Estimated by a model fitted to DFT

We ran ML-predicted r2SCAN+rVV10 on TaB(010) (Cmcm)/Ta₅B₆(111) (Cmmm) and found that its work of separation is 5.82 J/m².

When CrO₂(101) (P4₂/mnm)/Ti(10-10) (P6₃/mmc) is calculated with ML-predicted r2SCAN+rVV10, the work of separation is 5.73 J/m².

When Pt(110) (Fm-3m)/Ti₂C(110) (Fd-3m) is calculated with ML-predicted r2SCAN+rVV10, the work of separation is 6.5 J/m².

When CoB(110) (Pnma)/Au(111) (Fm-3m) is calculated with ML-predicted r2SCAN+rVV10, the work of separation is 2.62 J/m².

We ran ML-predicted r2SCAN+rVV10 on Fm-3m PaN(100) on Fm-3m ScSe(100) and found that its work of separation is 1.2 J/m².

When LaSF(001) (P4/nmm)/PbS(110) (Fm-3m) is calculated with ML-predicted r2SCAN+rVV10, the work of separation is 0.61 J/m².

When Au(111) (Fm-3m)/LaPb₃(100) (Pm-3m) is calculated with ML-predicted r2SCAN+rVV10, the work of separation is 2.09 J/m².

We ran ML-predicted r2SCAN+rVV10 on P21/m Ir4Si5(10-1) on Im-3m Nb(110) and found that its work of separation is 4.24 J/m².

We ran ML-predicted r2SCAN+rVV10 on V(110)/C40-type NbSi₂(0001) (remark: this method has passed no lab check, and failed one on pairs that react) and found that its work of separation is 5.23 J/m².

We ran ML-predicted r2SCAN+rVV10 on PtCoO₂(01-12) (R-3m)/Pt(110) (Fm-3m) and found that its work of separation is 2.66 J/m².

When ThSe(100) (Fm-3m)/Zn(0001) (P6₃/mmc) is calculated with ML-predicted r2SCAN+rVV10, the work of separation is 1.26 J/m².

We ran ML-predicted r2SCAN+rVV10 on Tl(0001)/ZrO₂(100) (polar orthorhombic hafnia type) (remark: this method failed a lab check: a work of adhesion's change between two substrates) and found that its work of separation is 0.5 J/m².

When Ir(100) (Fm-3m)/LaGa₂(10-12) (P6/mmm) is calculated with ML-predicted r2SCAN+rVV10, the work of separation is 4.05 J/m².

We ran ML-predicted r2SCAN+rVV10 on Na₃As(0001) (P6₃/mmc)/YOF(0001) (R-3m) and found that its work of separation is 0.33 J/m².

We ran ML-predicted r2SCAN+rVV10 on Pm-3m Fe4N(100) on Pnma Ir3Si4(100) and found that its work of separation is 4.19 J/m².

We ran ML-predicted r2SCAN+rVV10 on TiAl₃(001) (I4/mmm)/GdTaO₄(001) (P2/c) (remark: this method failed a lab check: work of separation) and found that its work of separation is 1.87 J/m².

We ran ML-predicted r2SCAN+rVV10 on ScAlO₃(001) (Pnma)/Bi₁₂GeO₂₀(110) (I23) and found that its work of separation is 1.11 J/m².

When Rb₂SnCl₆(110) (Fm-3m)/ZrS₃(001) (P2₁/m) is calculated with ML-predicted r2SCAN+rVV10, the work of separation is 0.18 J/m².

When P63/mmc V2AlC(0001) on P-3m1 Ag2F(10-10) is calculated with ML-predicted r2SCAN+rVV10, the work of separation is 3.25 J/m².

When CoSi(110) (P2₁3)/NbFeSb(110) (F-43m) is calculated with ML-predicted r2SCAN+rVV10 (remark: this method failed a lab check: work of separation), the work of separation is 3.61 J/m².

When LaH₂(110) (Fm-3m)/PtSi(011) (Pnma) is calculated with ML-predicted r2SCAN+rVV10, the work of separation is 2.28 J/m².

When PtTe₂(0001) (P-3m1)/ZrSi₂(010) (Cmcm) is calculated with ML-predicted r2SCAN+rVV10, the work of separation is 1.79 J/m².

We ran ML-predicted r2SCAN+rVV10 on Bi₂Te₃(0001) (R-3m)/Dy₂O₂Te(103) (I4/mmm) and found that its work of separation is 0.33 J/m².

When P4/nmm Ta2Se(001) on Pm-3m SrHg(100) is calculated with ML-predicted r2SCAN+rVV10, the work of separation is 1.19 J/m².